# Predictions of a model fitted to DFT for possibly hypothetical materials (not calculations)

With ML-HSE06 on a learned potential's paths, we obtain for cobalt vacancy diffusion in ScCo₃P₄ (P4̄3m) (ion charge: 3, path: the easiest) a migration energy ΔEm of 1.98 eV.